ML-r2SCAN gives Zr3Si on amorphous Al2O3 (remark: a learned potential made the glass) a W_sep (unrelaxed) of 2.83 J/m2. ML-r2SCAN predicts that the AuPt/a-HfO2 interface (remark: a learned potential made the glass) has a W_sep (unrelaxed) of 1.02 J/m2. ML-r2SCAN predicts that Pb3Ni on amorphous HfSiO4 (remark: a learned potential made the glass) has a W_sep (unrelaxed) of 0.15 J/m2. ML-r2SCAN predicts that W3Mn on amorphous HfSiO4 with 7 O/nm² between them (remark: a learned potential made the glass) has a W_sep (unrelaxed) of 1.31 J/m2. ML-r2SCAN predicts that the Lu3Zn/a-ZrO2 interface, with 2 O/nm² at the interface (remark: a learned potential made the glass) has a W_sep (unrelaxed) of 4.91 J/m2. ML-r2SCAN predicts that the crystalline AgW/a-HfSiO4 interface, with 7 O/nm² at the interface (remark: a learned potential made the glass) has a W_sep (unrelaxed) of 1.41 J/m2. ML-r2SCAN gives the Pt3Nb/a-SiO2 interface (remark: a learned potential made the glass) a W_sep (unrelaxed) of 0.66 J/m2. ML-r2SCAN predicts that crystalline V3NbC4 on amorphous ZrO2 (remark: a learned potential made the glass) has a W_sep (unrelaxed) of 1.39 J/m2. ML-r2SCAN predicts that the In3Ru/a-HfO2 interface (remark: a learned potential made the glass) has a W_sep (unrelaxed) of 0.48 J/m2. ML-r2SCAN gives the crystalline MoZrC2/a-HfSiO4 interface (remark: a learned potential made the glass) a W_sep (unrelaxed) of 1.17 J/m2. ML-r2SCAN gives the BePd/a-SiO2 interface (remark: a learned potential made the glass) a W_sep (unrelaxed) of 0.90 J/m2. ML-r2SCAN predicts that the largely disordered Sr3Al/a-Al2O3 interface (remark: a learned potential made the glass) has a W_sep (unrelaxed) of 2.91 J/m2.